Estimated by a model fitted to DFT

alpha-Al2O3, As on O's site next to Hf on Al's site; ML-estimated HSE06; pair binding energy (As_O(-1) + Hf_Al(-1) → As_O–Hf_Al(-2)) 0.68 eV
ferroelectric orthorhombic HfO2, Ti on Hf's site next to interstitial H; ML-predicted HSE06 (remark: shallow levels aren't counted); +1/0 level below the conduction band minimum 2.64 eV
zinc-blende ZnSe, Sc_Zn-Si_Zn pair; estimated HSE06; charge-neutral pair binding energy 0.29 eV
h-BN in P63/mmc, interstitial H atom with the Fe_B substitutional defect as its nearest neighbour; ML-predicted HSE06 (remark: shallow levels aren't counted); transition level for -1/-2 relative to the VBM 4.87 eV
zinc-blende CdTe in F-43m, Mg on the Cd sublattice paired with Ag substituting for Cd at nearest-neighbour distance; ML-HSE06; energy gain upon Ag_Cd(0) + Mg_Cd(0) → Ag_Cd–Mg_Cd(0) 0.05 eV
monoclinic ZrO2, nearest-neighbour configuration of Ta occupying one Zr site and the Li_i defect; ML-predicted HSE06; binding energy for Ta_Zr(0) + Li_i(0) → Ta_Zr–Li_i(0) 0.31 eV
Si2N2O, Au interstitial carrying total charge 0, orthorhombic; ML-estimated r2SCAN; migration barrier 0.48 eV
bixbyite Y2O3, Al on Y's site next to interstitial Co; ML-predicted HSE06; binding energy of the complex formed via Al_Y(+1) + Co_i(+2) → Al_Y–Co_i(+3) 0.92 eV